# A fitted model's guesses

| formula | method | remark | work of adhesion (W_ad) [J m-2] |
|---|---|---|---|
| bilayer AlTe | ML-r2SCAN+rVV10 | this method failed a lab check | 0.215 |
| bilayer of MnTe2Br2 | ML-r2SCAN+rVV10 | this method failed a lab check | 0.244 |
| bilayer VSe2Br2 | ML-r2SCAN+rVV10 | this method failed a lab check | 0.229 |
| bilayer of GaBr3 | ML-r2SCAN+rVV10 | this method failed a lab check | 0.170 |
| bilayer of SnTeS | ML-r2SCAN+rVV10 | this method failed a lab check | 0.267 |
| bilayer ScOBr | ML-r2SCAN+rVV10 | this method failed a lab check | 0.213 |
| bilayer of VPSe3 | ML-r2SCAN+rVV10 | this method failed a lab check | 0.281 |
| bilayer Hg3AsSe4I | ML-r2SCAN+rVV10 | this method failed a lab check | 0.314 |
| bilayer of AuOsTe4 | ML-r2SCAN+rVV10 | this method failed a lab check | 0.592 |
| bilayer P2Te3 | ML-r2SCAN+rVV10 | this method failed a lab check | 0.329 |
| bilayer of Nb2CS2 | ML-r2SCAN+rVV10 | this method failed a lab check | 0.384 |
| bilayer MoCdTeO6 | ML-r2SCAN+rVV10 | this method failed a lab check | 0.552 |
| bilayer of YCl3 | ML-r2SCAN+rVV10 | this method failed a lab check | 0.149 |
| La2GeI2 bilayer (space group No. 166) | ML-r2SCAN+rVV10 | this method failed a lab check | 0.197 |
| bilayer of Pb3Sb2Ca6 | ML-r2SCAN+rVV10 | this method failed a lab check | 0.342 |
| bilayer of SbS2Br2 | ML-r2SCAN+rVV10 | this method failed a lab check | 0.216 |
| bilayer of GeNbTe4 | ML-r2SCAN+rVV10 | this method failed a lab check | 0.350 |
| bilayer Bi3RhTe8 | ML-r2SCAN+rVV10 | this method failed a lab check | 0.403 |
| bilayer of ReSeS | ML-r2SCAN+rVV10 | this method failed a lab check | 0.333 |
| bilayer of SnO2 | ML-r2SCAN+rVV10 | this method failed a lab check | 0.380 |
| bilayer of Cr3Se4 | ML-r2SCAN+rVV10 | this method failed a lab check | 0.368 |
| bilayer of LuOI | ML-r2SCAN+rVV10 | this method failed a lab check | 0.265 |
| bilayer NbTe2 | ML-r2SCAN+rVV10 | this method failed a lab check | 0.452 |
| bilayer BiOsS4 | ML-r2SCAN+rVV10 | this method failed a lab check | 0.444 |
| bilayer of PdS2 | ML-r2SCAN+rVV10 | this method failed a lab check | 0.400 |
| bilayer of RhNiTe4 | ML-r2SCAN+rVV10 | this method failed a lab check | 0.743 |
| bilayer of WS2 | ML-r2SCAN+rVV10 | this method failed a lab check | 0.344 |
| bilayer CdBr2 | ML-r2SCAN+rVV10 | this method failed a lab check | 0.185 |
| bilayer LiBr(H2Se)2 | ML-r2SCAN+rVV10 | this method failed a lab check | 0.242 |
| bilayer of Ta3OsSe8 | ML-r2SCAN+rVV10 | this method failed a lab check | 0.347 |
| bilayer of Al2TeS | ML-r2SCAN+rVV10 | this method failed a lab check | 0.227 |
| bilayer of MoOS | ML-r2SCAN+rVV10 | this method failed a lab check | 0.341 |